Compound & Space group & Functional & B/G \\
\hline
MgAlF5 & C2/c, No. 15 & ML-r2SCAN & 1.93 \\
NdNiGe2 & Cmmm, No. 65 & ML-r2SCAN & 1.74 \\
Mg4Nb9Sb3O24 & C2/c, No. 15 & ML-r2SCAN+U & 1.90 \\
Y4Bi3Zr & I4/mmm, No. 139 & ML-r2SCAN+rVV10 & 2.01 \\